# Properties predicted by machine learning for materials that may not exist (not simulated directly)

ML-r²SCAN+U run on ZnPuF6 (R-3, rhombohedral), T = 300 K finished: isotope-pure lattice thermal conductivity (LTC) = 3.07 W/mK
ML-r2SCAN run on Zr-doped Ti at 700 K finished: segregation free energy at grain boundaries (ΔF_seg) = -0.16 eV